Estimates, from a fitted model

# ML-estimated enthalpy of formation [eV/atom]; ML-estimated volume per atom [Å^3]; ML-estimated heat conductivity [W/(m K)]
Gd10 O24 Te3: -3.11 13.45 1.69
SrH2O2: -2.01 11.96 8.1
KAgCl2 (Cmcm): -1.44 25.6 0.77
Sr2Ca9Te2Mo3O24: -2.72 14.40 1.43
Mn1 Na1 O4: -1.36 14.11 2.72
ytterbium trihydride: -0.51 9.41 5.2
TaS4 (C2/c): -0.70 22.0 4.07
In6 S1: -0.18 27.3 13.1
Br6 Cd2 Fe1: -0.96 28.1 1.11
ReH4TaO4: -1.41 10.15 2.98
Fe5 S12 Y3: -1.23 19.79 2.91
Se7Ti3: -1.15 21.7 2.83
V(TeO3)F: -1.99 13.22 1.68
Co2 Ge1 Sc1: -0.61 13.29 24.5
K2 Li2 O6 V1 Yb1: -2.72 13.82 2.15
Fe22 La1 (#227): 0.03 12.98 21.8